Values estimated by a neural network for known or invented materials (not calculations):

| compound | symmetry | method | remark | estimated bandgap energy [eV] |
|---|---|---|---|---|
| Ca<sub>3</sub>C<sub>3</sub>Te | Cmcm, No. 63 | ML-HSE06 | - | 1.35 |
| sodium thallium gallium telluride NaTl<sub>3</sub>Ga<sub>4</sub>Te<sub>8</sub> | P-4, No. 81 | ML-HSE06 | - | 1.54 |
| ZCTC (CdZn(SCN)<sub>4</sub>) | P2<sub>1</sub>, No. 4 | ML-HSE06 | - | 4.41 |
| chromium hafnium telluride CrHf<sub>3</sub>Te<sub>8</sub> | R-3m, No. 166 | ML-HSE06 | - | 0.00 |
| intermetallic Ba<sub>2</sub>CaSn<sub>2</sub>Fe<sub>4</sub> | C2/m, No. 12 | ML-HSE06 | - | 0.00 |
| cesium praseodymium magnesium hydride Cs<sub>3</sub>Pr<sub>2</sub>Mg<sub>3</sub>H<sub>15</sub> | Pmmn, No. 59 | ML-HSE06 | 4f levels left out | 3.21 |
| Bi3Hg4O4 | P312 | ML-HSE06 | - | 0.00 |
| BaPmSmSiS<sub>3</sub>O<sub>3</sub> | P2<sub>1</sub>/c, No. 14 | ML-DD-RSH-CAM | 4f levels left out | 4.55 |
| tantalum niobium bismuth oxide Ta<sub>3</sub>Nb<sub>2</sub>BiO<sub>15</sub> | Pbca, No. 61 | ML-HSE06 | - | 2.88 |
| AgBi8Mo7Se14S15 | R3 | ML-HSE06 | - | 0.17 |
| lead palladium oxide Pb<sub>3</sub>PdO<sub>5</sub> | P2<sub>1</sub>, No. 4 | ML-HSE06 | - | 1.98 |
| Ca2Cu4Sn2Se7S | P-1 | ML-HSE06 | - | 1.24 |